Hf2Au on N-terminated diamond(001)
functional: ML-r2SCAN with HSE06 band edges
remark: this method failed a lab check
n-type barrier height: 3.49 eV

Rh₂Sn on an AlN(0001) substrate
functional: ML-r2SCAN with HSE06 band edges
remark: this method failed a lab check
n-type barrier height: 2.53 eV

HfRu on a Si(001) substrate, with In segregation
functional: ML-r2SCAN with HSE06 band edges
remark: this method failed a lab check
n-type barrier height: 0.42 eV

La₃S₄ on a Si(001) substrate
functional: ML-r2SCAN with HSE06 band edges
remark: this method failed a lab check
n-type barrier height: 0.17 eV

Ca2N on ZnO(0001)
functional: ML-r2SCAN with HSE06 band edges
remark: this method failed a lab check
n-type barrier height: -0.43 eV

Nb₃Ga on a CdS(0001) substrate
functional: ML-r2SCAN with HSE06 band edges
remark: this method failed a lab check
n-type barrier height: -0.13 eV

NbRh on a Si(111) substrate, with Au segregation
functional: ML-r2SCAN with HSE06 band edges
remark: this method failed a lab check
n-type barrier height: 0.55 eV

TiZn₂ on a Ge(001) substrate
functional: ML-r2SCAN with HSE06 band edges
remark: this method failed a lab check
n-type barrier height: 0.47 eV